Surrogate-model predictions

Compound; System; Method; Remark; Thermodynamic charge transition level (+2/+1) from the valence band [eV]
polar orthorhombic HfO2; interstitial Li next to interstitial O; ML-HSE06; shallow levels aren't counted; 0.59